A fitted model's guesses for known or invented materials (not simulated directly):

We ran ML-r²SCAN on orthorhombic CaZn4CN2 [#38] and found that its elastic shear modulus is 58 GPa.